Estimated by a model fitted to DFT

We ran surrogate r2SCAN on Zn-vacancy-assisted migration of Zn-site K in hexagonal ZnO in #186 (wurtzite, -3 charge state) and found that its migration barrier is 1.54 eV.
We ran estimated r2SCAN on Ru_i migration in orthorhombic HfO2 in #29 (polar orthorhombic, +4 charge state) and found that its migration barrier is 3.08 eV.
When Te-vacancy-assisted migration of Te-site N in cubic CdTe in #216 (zinc-blende, +3 charge state) is calculated with estimated r2SCAN, the migration barrier is 1.21 eV.
We ran estimated HSE06 on the Mn_i-Ge_Si associate in diamond cubic Si in #227 (remark: shallow levels aren't counted) and found that its (+/0) charge transition level above the VBM is 1 eV.
When the O_i-Nb_Si associate in quartz (SiO2) in #154 is calculated with estimated HSE06 (remark: shallow levels aren't counted), the (−/2−) charge transition level above the VBM is 7.45 eV.
When the Zn_Al-Mn_Al associate in wurtzite AlN is calculated with estimated HSE06, the binding energy E_b (positive if bound) for Mn_Al^{•} + Zn_Al^{×} → (Mn_Al–Zn_Al)^{•} is 0.92 eV.
When vanadium migration by the interstitial mechanism in SiGe in F-43m (ordered zinc-blende, charge -1) is calculated with ML-predicted r2SCAN, the migration barrier is 1.29 eV.
We ran ML-estimated HSE06 on Mg on Si's site next to Si on N's site in Si2N2O in Cmc21 and found that its binding energy E_b (positive if bound) for Mg_Si^{•} + Si_N^{•} → (Mg_Si–Si_N)^{••} is 5.95 eV.